However they are worded, all statements below give machine-learned estimates of the named method's results, not calculations or measurements. Some random noise has been added.

With the ML-estimated HSE06 functional, the defect-pair binding energy for Be on the Si sublattice as a nearest neighbour of S occupying one Ge site in SiGe (F-43m) (remark: all defects neutral) works out to 2.6 eV.
With the ML-estimated HSE06 functional, the neutral-pair binding energy (positive when the pair is more stable than its separate neutral parts) for SiGe, ordered as zinc blende (the real alloy is random) containing the Cd-on-Ge substitution and a single Cr interstitial as nearest neighbours works out to 2.1 eV.
The ML-estimated r2SCAN+rVV10 functional places the relaxed film-substrate work of separation for Fe(110)/O-ended delafossite-type PdCoO2(0001) with 8.8 atoms/nm² of C between film and substrate (remark: this method has passed no lab check, and failed one on pairs that react) at 2.8 J/m2.
With the ML-estimated r2SCAN functional, the work of separation for the Pt(111)/Al2SiO5(101) (andalusite structure) boundary decorated with 1.2e15 atoms/cm² of Zr (remark: not checked against measurements) works out to about 0.1 J/m².
System: the Mo_i defect in the interfacial region of Pt2Si (ThH2 type)/Si(111) (remark: an idealized interface); functional: ML-estimated r2SCAN; segregation energy (minimum dopant energy over interface sites minus its energy within the semiconductor): about -2.2 eV.
Entry for the 1NN complex of the Ta interstitial with the Nb interstitial in GaSb (remark: all defects neutral): ML-estimated HSE06 defect-pair binding energy = 1.2 eV.
ML-estimated HSE06 neutral-pair binding energy (positive when the pair is more stable than its separate neutral parts) for a vacancy and Mn substituting for Si on neighbouring sites in Si (Fd-3m): 2.3 eV.
Note that the ML-estimated HSE06 pair binding energy (neutral charge states, negative if unbound) for As at a site normally held by B in the first coordination shell of interstitial Ta in bulk hexagonal BN is 1.8 eV.
Note on the Cu_Si substitutional defect with a single Ba atom replacing Si as its nearest neighbour in SiGe, ordered as zinc blende (the real alloy is random): neutral binding energy (referenced to the two isolated neutral defects, positive if pairing is favoured) with ML-estimated HSE06 is 1.45 eV.
Next is the Fe interstitial in the interfacial region of Al/SiGe(110) (remark: an idealized interface), where ML-estimated r2SCAN puts the interface segregation energy at -2.49 eV.
